To the reader: each result here is what a machine-learned model estimates the named functional would give, not a calculation or measurement. Some random noise has been added.

With surrogate DFT-HSE06, the total neutral-cluster binding energy for a vacancy whose nearest neighbours include one Te and one Se in germanium is 4.84 eV.
Question: For Re on Si's site next to interstitial Fe in zinc-blende SiGe (F-43m, an ordered alloy), what is the complex binding energy (positive means attraction) for neutral pair from neutral constituents in surrogate DFT-HSE06? Answer: 2.1 eV.
The surrogate DFT-r2SCAN data give the interfacial work of separation for the W (110)-on-Ti₂N (111) interface carrying manganese at a coverage of 0.53 ML (remark: not checked against measurements) as 3.71 J m-2.
At the surrogate DFT-HSE06 level, the binding energy of the complex for neutral pair from neutral constituents (isolated defects minus complex) for a defect pair of a substitutional bismuth dopant and a substitutional bromine dopant in Si is 1.4 eV.
In surrogate DFT-HSE06, the Eb (positive if bound) for neutral pair from neutral constituents associated with a Mg_Si-Ta_Ge pair in zincblende SiGe (F-43m, No. 216, ordered alloy structure) is 2.2 eV.
Q: What is the surrogate DFT-HSE06 vacancy-dopant cluster binding energy (amount by which the neutral cluster lies below all its isolated neutral parts) for a vacancy with two As and one Mg on neighbouring lattice sites in α-Ge? A: 5.1 eV.
